Values estimated by a neural network for known or invented materials (not first-principles results):

1. TiO2 (I41/amd), Al atom occupying a Ti lattice site, in the growth that favours it most: ML-r2SCAN with HSE06 band edges (remark: further charges may be stable) defect formation energy with E_F halfway between the VBM and CBM 0.69 eV
2. PrCuSe2 (P21/c), (111) surface: ML-r2SCAN meta-GGA (remark: 4f levels left out) ionization energy 4.78 eV
3. Ba4SiSn12Pt5 (Cccm): ML-r2SCAN meta-GGA E_form -0.66 eV/atom
4. P42/mnm IrO2(100) on P-4m2 InGaP2(001) [zincblende (100)]: ML-r2SCAN+rVV10 with HSE06 band edges (remark: this method failed a lab check) φ_Bn 1.22 eV
5. (11-20)-oriented NbF5 surface (P321), from the bulk band edges: ML-r2SCAN meta-GGA ionization energy 11.07 eV
6. (011)-oriented Ti3P surface (Cmcm): ML-r2SCAN meta-GGA surface energy 2.17 J/m^2
7. Tm3OF5 (P1): ML-r2SCAN meta-GGA (remark: 4f levels left out) predicted band gap 1.22 eV
8. AlAsO3 (R3m): ML-DD-r2SCANH with spin-orbit coupling predicted band gap 6.94 eV
9. (110)-oriented PtZn surface (P4/mmm): ML-r2SCAN meta-GGA surface energy 1.67 J/m^2
10. F-43m CdTe (110)/P21/c Y2Si2O7 (011) stack: ML-r2SCAN+rVV10 with HSE06 band edges VBO (CdTe relative to Y2Si2O7) 2.32 eV
11. (01-18)-oriented LiTb2Al2Zn3 surface (R-3m): ML-r2SCAN meta-GGA WF 3.69 eV
12. Na3InV2O8 (C2/m), neutral vacant O site, O-rich: ML-r2SCAN meta-GGA formation enthalpy 4.73 eV
13. Fm-3m CaF2 (111) with a Cmcm BaPdS2 (010) overlayer: ML-r2SCAN+rVV10 (remark: this method failed a lab check) interface separation energy 0.40 J/m^2
14. Ca2HfWO6 (P21/c): ML-HSE06 hybrid DFT high-frequency relative permittivity 4.70
15. amorphous Si0.83Sc0.17O1.039N0.584: ML-r2SCAN meta-GGA (remark: a learned potential made the glass) predicted E_g (with band tails) 3.16 eV
16. Hf4MoIn3 (P4/mmm), neutral vacant Mo site, Mo-rich: ML-r2SCAN meta-GGA formation enthalpy 1.74 eV
17. I-42d CuGaS2 (110) with an I-42d AgInS2 (101) overlayer: ML-r2SCAN+rVV10 (remark: this method failed a lab check) interface separation energy 0.69 J/m^2
18. Sc2SCl2 (R-3m): ML-r2SCAN meta-GGA E_form -2.24 eV/atom
19. Ta3BeB5 (P-62m), (20-21) surface: ML-r2SCAN meta-GGA WF 4.38 eV
20. Ba2TaO3N (Cmcm), (011) surface, from the bulk band edges: ML-HSE06 hybrid DFT ionization energy 3.60 eV
21. Tm3InS6 (Pnnm), Tm–In antisite pair, charge: 0: ML-r2SCAN meta-GGA E_f (close antisite pair) 0.74 eV
22. ZnPbO3 (Pnma): ML-r2SCAN+U and HSE06 high-frequency relative permittivity 5.73
23. two-layer TaSe3: ML-r2SCAN+rVV10 (remark: this method failed a lab check) separation work 0.381 J/m^2
24. junction between β-In0.25Al0.75GaO3 and β-Al1.25In0.25Ga0.5O3 (substrate: β-Al0.75Ga1.25O3(001)): an ML model of a dielectric-dependent hybrid with spin–orbit coupling (remark: this method failed a lab check) CBO (β-Al1.25In0.25Ga0.5O3 relative to β-Al0.75In0.25GaO3) 0.24 eV